ML-DFT-r2SCAN predicts that 3C-SiC(100) contacted by tantalum digermanide has an energy per unit interface area of 2.27 J/m². ML-r2SCAN+rVV10 with HSE06 band edges gives W(110) on MgSiN2(100) (β-NaFeO2 structure) an electron Schottky barrier of 2.79 eV.